Surrogate-model predictions

Task: estimate the ML-predicted r2SCAN+rVV10 result for Pmmn Cu3Ge(100) on Pm-3m LuMg(110).
Answer: work of separation 2.8 J/m²

Q: What does ML-predicted r2SCAN+rVV10 give for Sr2PdO3(101) (Immm) covered by TlErS2(0001) (R-3m)?
A: The work of separation is 0.8 J/m².